Product: Zn5Rh2
ML-estimated hardness: 5.1 GPa